Properties predicted by machine learning (not simulated directly)

We ran ML-DFT (r2SCAN) on Li2GaAlSe4 [P2] and found that its total (electronic + ionic) dielectric constant is 7.5.
We ran ML-r²SCAN with HSE06 band edges on substitutional Mn on the Ca site in trigonal Ca3Ta2O12 [P3221] (remark: further charges may be stable) and found that its (0/-1) level relative to the valence band maximum is 4.10 eV.
When molybdenum disilicide-structured MoSi2(101) covered by Os(0001) is calculated with ML-r²SCAN+rVV10 (remark: this method failed a lab check), the work of separation W_sep is 4.65 J/m^2.
We ran an ML model of a dielectric-dependent hybrid + SOC on the SrHfO3/Ba0.5Pb0.5Hf0.75Sn0.25O3 interface, pseudomorphic on La0.5Y0.5ScO3(001) (remark: this method failed a lab check) and found that its valence band step from the second layer to the first layer is -0.74 eV.
When interstitial H in MgZn7O8 [P3m1] is calculated with ML-hybrid DFT (HSE06) (remark: further charges may be stable), the (+1/0) level relative to the valence band maximum is 2.80 eV.
We ran ML-r²SCAN+rVV10 with HSE06 band edges on Cd(0001) on HfO2(110) (polar orthorhombic hafnia structure) and found that its Φ_Bn is 2.49 eV.
When monoclinic Sm2SeCl4 [C2/c] is calculated with ML-DFT (r2SCAN), the total (electronic + ionic) dielectric constant is 12.8.
When hexagonal Yb2LaN3 [P63/mmc] is calculated with ML-DFT (r2SCAN), the E_f is -1.47 eV/atom.
We ran ML-r²SCAN with HSE06's shift on Si27.2Al4.1Zr2.7O66 glass (remark: a learned potential made the glass; this method failed a lab check) and found that its estimated E_g (Tauc) is 6.02 eV.
We ran ML-DFT (r2SCAN) on Ca6C2Sc [Immm] and found that its plasma frequency is 2.02 eV.
When substitutional Al on the Zn site in orthorhombic ordered Mg0.75Zn0.25S [Pmmm] (in the growth environment that most promotes this defect) is calculated with ML-r²SCAN with HSE06 band edges (remark: further charges may be stable), the defect formation energy at mid-gap is -0.33 eV.
We ran ML-DFT (r2SCAN) on cubic Ir3WN [Pm-3m] and found that its E_f is 0.08 eV/atom.